Learned estimates of DFT results for real and hypothetical materials (not first-principles results)

ML-r²SCAN+D3 run on amorphous As24Sb4Se72 (remark: a learned potential made the glass) finished: energy of formation = 0.00 eV per atom
an ML model of a dielectric-dependent hybrid + spin-orbit coupling run on KNbO3/K0.5Ag0.5SbO3 on KSbO3(001) (remark: this method failed a lab check) finished: ΔE_v (KNbO3 relative to K0.5Ag0.5SbO3) = -0.43 eV
ML-HSE run on manganic sulfate (Mn2(SO4)3) (P21/c) finished: predicted energy band gap = 2.63 eV
ML-r²SCAN run on Hf in Ni at 700 K finished: ΔG_seg at grain boundaries = -0.89 eV
ML-r²SCAN+rVV10 with HSE06 band edges run on MgWO4(010)/CdTe(100) finished: ΔE_v (MgWO4 relative to CdTe) = -3.11 eV
ML-r²SCAN run on Ho2MgO5 (Pbca) finished: electron effective mass m* = 1.77 mₑ
ML-GGA-PBEsol run on LiSc2Zn4Al(201) surface (P4/mmm) finished: work function = 3.73 eV
ML-r²SCAN run on amorphous La2O3-Al2O3-SiO2 (31.2 mol% Al2O3 and 21.4 mol% SiO2, balance La2O3) (remark: a learned potential made the glass) finished: energy of formation = -3.43 eV per atom
ML-r²SCAN+rVV10 with HSE06 band edges run on single-layer WSSe (Se side down) contacted by Sn(100) (remark: this method failed a lab check) finished: φ_Bn = 1.04 eV
ML-r²SCAN+rVV10 with HSE06 band edges run on SrSe(100)/Sc2O3(100) finished: ΔE_v (SrSe relative to Sc2O3) = 2.26 eV
ML-HSE run on MgSc2O4 (Cmce), native Mg interstitial (Mg(i)) (remark: further charges may be stable) finished: ε(+/0) − E_v = 4.83 eV
ML-r²SCAN run on Y4PtIn3 (P4/mmm) finished: enthalpy of formation = -0.77 eV per atom
ML-r²SCAN run on PbAl2S4 (Cccm) finished: ε_s = 36.4
ML-r²SCAN run on amorphous Sn52Ga29Zn19 oxide (remark: a learned potential made the glass) finished: ε(0) = 13.9
ML-r²SCAN+rVV10 with HSE06 band edges run on NaNdS2 (R-3m), Pm on Nd's site (remark: further charges may be stable; 4f levels left out) finished: ε(+/0) − E_v = 0.02 eV
ML-r²SCAN run on EuAlCd (Pnma), interchange of one Cd atom and one Al atom, charge: 0 finished: site-exchange energy for two neighboring atoms = 0.20 eV
ML-r²SCAN run on Na7VO6 (P213) finished: rigidity modulus = 22.0 GPa
ML-r²SCAN with HSE06 band edges run on YIn/Si(111) metal-semiconductor junction, with interfacial H (remark: this method failed a lab check) finished: φ_Bn = 0.31 eV
ML-r²SCAN run on CdCuS2 (Cm) finished: rigidity modulus = 16.8 GPa
ML-HSE run on ordered CdTe0.75S0.25 (Pmn21), S-on-Cd antisite defect (S(Cd)) (remark: further charges may be stable) finished: ε(+/0) − E_v = 0.25 eV
ML-r²SCAN+rVV10 with HSE06 band edges run on single-layer SnO contacted by Td-WTe2 (remark: this method failed a lab check) finished: φ_Bn = 2.48 eV
ML-r²SCAN run on YNi3Ag2 (P6/mmm) finished: rigidity modulus = 53 GPa
ML-r²SCAN+rVV10 run on OsTe2Cl12 (Cm) finished: hole eff. mass = 7.8 mₑ
ML-r²SCAN+rVV10 with HSE06 band edges run on Mg2Ge(110) covered by Co2AlSi2(01-11) (remark: this method failed a lab check) finished: φ_Bn = 0.07 eV